* Ta₄GaC₂P (P6̄m2): ML-r2SCAN cell volume per atom 13.8 Å³ per atom
* Ag₂Ir₂Bi (Immm): ML-r2SCAN plasma frequency along the direction where it is lowest 2.94 eV
* Ga5As2PTe3 (Pmm2): ML-r2SCAN predicted smallest direct band-gap energy Eg,dir 0.37 eV
* Ba₃Al₂P₄ (C2/c), silicon on the aluminum site (Si_Al), in the growth that favours it most: ML-r²SCAN with HSE06 band edges (remark: further charges may be stable) formation energy at the VBM for charge state 0 1.13 eV